These calculated values have been blurred a little, so none is exact

Within approximate HSE06, a Ba atom occupying a Hf site next to a N atom occupying an O site in baddeleyite-type HfO2 (remark: Ba_Hf–N_O(+4) may not be converged; the host may rearrange around Ba_Hf–N_O(+4); the host may rearrange around Ba_Hf(0)) is found to have a fixed-charge binding energy for Ba_Hf(0) + N_O(+4) → Ba_Hf–N_O(+4) of 1.89 eV.

Within approximate HSE06, the 1NN complex of Ti at a site normally held by Mo with the S vacancy in bulk 2H-MoS2 is found to have a binding energy of the complex formed via Ti_Mo(-1) + v_S(0) → Ti_Mo–v_S(-1) of 0.08 eV.

A nearest-neighbor pair of a vacant O site and Hf in place of one Ga atom in β-Ga2O3 was studied in approximate HSE06, where its neutral complex dissociation energy equals -0.94 eV.

N on O's site next to a vacancy of O in cubic Sc2O3 was studied in approximate HSE06, where its ε(+2/+1) measured down from the conduction band edge equals 4.15 eV.